- a-SiO₁.₂₂P₀.₅₂ in contact with InP: ML-r²SCAN with hybrid band edges (remark: a learned potential made the glass; this method failed a lab check) electron barrier 3.70 eV